Rough figures, taken from calculations and perturbed at random.

Applied to the Sr₀.₅Pb₀.₅TiO₃/NaNbO₃ interface, strained to KTa₀.₅Nb₀.₅O₃ (001), approximate dielectric-dependent hybrid with spin–orbit coupling gives the valence band lineup (Sr₀.₅Pb₀.₅TiO₃ measured from NaNbO₃) as about 1.0 eV.
The entry for the In₀.₁₈₇₅Al₀.₁₂₅Ga₀.₆₈₇₅Sb/Al₀.₃₇₅Ga₀.₆₂₅Sb interface, strained to GaSb (001) records the approximate HSE06 with spin–orbit coupling valence band lineup (In₀.₁₈₇₅Al₀.₁₂₅Ga₀.₆₈₇₅Sb measured from Al₀.₃₇₅Ga₀.₆₂₅Sb) as 0.0 eV.
What does approximate HSE06 with spin–orbit coupling give for the valence band lineup (InAs₀.₅P₀.₅ measured from In₀.₃₁₂₅Al₀.₆₈₇₅As) of the InAs₀.₅P₀.₅/In₀.₃₁₂₅Al₀.₆₈₇₅As interface, strained to InP (001)? about 0.1 eV.
Here the valence band lineup (GaAs₀.₅₆₂₅P₀.₄₃₇₅ measured from In₀.₀₆₂₅Al₀.₈₁₂₅Ga₀.₁₂₅P) for GaAs0.5625P0.4375/In0.0625Al0.8125Ga0.125P on GaP(001) is given by approximate HSE06 with spin–orbit coupling as 0.9 eV.
As for Al0.125Ga0.875Sb/GaSb on InAs(001), the valence band lineup (Al₀.₁₂₅Ga₀.₈₇₅Sb measured from GaSb) with approximate HSE06 with spin–orbit coupling comes out at about 0.0 eV.
With exchange and correlation described by approximate HSE06 with spin–orbit coupling, the valence band lineup (AlAs₀.₅Sb₀.₅ measured from GaAs₀.₆₈₇₅Sb₀.₃₁₂₅) for the AlAs₀.₅Sb₀.₅/GaAs₀.₆₈₇₅Sb₀.₃₁₂₅ interface, strained to InP (001) is -0.3 eV.
Checked the approximate HSE06 with spin–orbit coupling valence band lineup (In₀.₆₈₇₅Ga₀.₃₁₂₅P measured from GaAs₀.₉₃₇₅P₀.₀₆₂₅) for the In₀.₆₈₇₅Ga₀.₃₁₂₅P/GaAs₀.₉₃₇₅P₀.₀₆₂₅ interface, strained to GaAs (001) and got about -0.43 eV.
Q: What is the approximate HSE06 with spin–orbit coupling valence band lineup (Si₀.₅₉₃₇₅Ge₀.₄₀₆₂₅ measured from Ge) for the Si₀.₅₉₃₇₅Ge₀.₄₀₆₂₅/Ge interface, strained to Si₀.₂₅Ge₀.₇₅ (001)? A: -0.4 eV.
Property: valence band lineup (GaP measured from Al₀.₅₆₂₅Ga₀.₄₃₇₅P); system: the GaP/Al₀.₅₆₂₅Ga₀.₄₃₇₅P interface, strained to GaP (110); approximate HSE06 with spin–orbit coupling value: 0.2 eV.
With the approximate HSE06 with spin–orbit coupling functional, the valence band lineup (Hg₀.₆₂₅Mg₀.₃₇₅Se₀.₁₂₅Te₀.₈₇₅ measured from Cd₀.₄₃₇₅Mg₀.₅₆₂₅Te) for the Hg₀.₆₂₅Mg₀.₃₇₅Se₀.₁₂₅Te₀.₈₇₅/Cd₀.₄₃₇₅Mg₀.₅₆₂₅Te interface, strained to CdTe (001) works out to about 0.6 eV.
The valence band lineup (MgSe₀.₁₂₅Te₀.₈₇₅ measured from Hg₀.₆₂₅Cd₀.₃₇₅Te) for the MgSe₀.₁₂₅Te₀.₈₇₅/Hg₀.₆₂₅Cd₀.₃₇₅Te interface, strained to CdTe (001), according to approximate HSE06 with spin–orbit coupling, is -0.92 eV.
Here the valence band lineup (AlAs measured from GaAs₀.₇₅Sb₀.₂₅) for the AlAs/GaAs₀.₇₅Sb₀.₂₅ interface, strained to In₀.₇₅Al₀.₂₅P (001) is given by approximate HSE06 with spin–orbit coupling as about -0.49 eV.
For In0.25Ga0.75As0.1875P0.8125/In0.625Al0.375P on GaAs(001), approximate HSE06 with spin–orbit coupling gives the valence band lineup (In₀.₂₅Ga₀.₇₅As₀.₁₈₇₅P₀.₈₁₂₅ measured from In₀.₆₂₅Al₀.₃₇₅P) as 0.27 eV.
The approximate dielectric-dependent hybrid with spin–orbit coupling result for the valence band lineup (β-Al₀.₅Ga₁.₅O₃ measured from β-Al₁.₅Ga₀.₅O₃) of the β-Al₀.₅Ga₁.₅O₃/β-Al₁.₅Ga₀.₅O₃ interface, strained to β-Al₀.₅Ga₁.₅O₃ (001) (remark: this method failed a lab check: barrier for holes) is about 0.08 eV.
The entry for Al0.75Ga0.25N/Al0.25Ga0.75N on AlN(0001) (remark: this method failed a lab check: barrier for holes) records the approximate HSE06 with spin–orbit coupling valence band lineup (Al₀.₇₅Ga₀.₂₅N measured from Al₀.₂₅Ga₀.₇₅N) as about -0.7 eV.
In this work, the valence band lineup (β-Al₀.₇₅In₀.₂₅GaO₃ measured from β-AlIn₀.₅Ga₀.₅O₃) for the β-Al₀.₇₅In₀.₂₅GaO₃/β-AlIn₀.₅Ga₀.₅O₃ interface, strained to β-Al₀.₇₅In₀.₂₅GaO₃ (001) (remark: this method failed a lab check: barrier for holes) at the approximate dielectric-dependent hybrid with spin–orbit coupling level is -0.12 eV.
